Estimates, from a fitted model

# ML-estimated mean atomic volume [Å³]; ML-estimated total thermal conductivity [W/(m K)]
Fe2Cu(PO4)2 (space group P21/c): 11.20 3.6
MgAlInTe4: 32.9 1.4
K2CaCr4H4S16: 21.1 1.3
CsSi2N3: 13.63 10
Cs4Ti3Te9 (space group P21/c): 39.3 0.59
SrHo2ZnO5 (space group Pnma): 13.20 2.1
CaH6C2SNO5: 9.82 1.2
FeIr0.08B1.92: 7.85 18
AlPLi9Sn3: 17.40 4.1
AsTeCl3F6: 20.3 0.8
Li3Al0.94B0.06H6 (space group R-3): 8.93 4.0
PrCu4P2: 15.03 15
Li2P2S3O12: 12.96 2.8
HoFe2As2: 16.33 5.6
Ca3RbOsO6: 13.92 2.3
CsGa5Hg4O12: 14.70 2.1
CsLi6H4NO3: 11.21 1.7
Cs2O11H3: 16.12 1.0
Li3Ag3W2O6F6 (space group R-3): 12.37 0.9
RbCeF5: 17.39 1.8
Mn13Ge2TaO24: 10.58 3.8
Ti6Tl4Te22Se7: 28.6 0.72
K2FeZnF7: 13.99 2.7
Ba4Pt3O10: 15.32 2.0
MgH8C4Cl2O2: 11.42 2.1
BaTi2Ni2O7 (space group Pnma): 11.63 2.4
Al5O12RbTi2: 11.16 3.6
Ba2Co(SeO3)3: 16.01 1.4
Ba3ErNb2O9: 14.60 2.2
CaZnSnS4: 24.0 1.4
Ba2ClRbS4Sn (space group P21/c): 29.7 0.78
Al0.64Yb0.104In0.026Ga0.23N: 11.24 9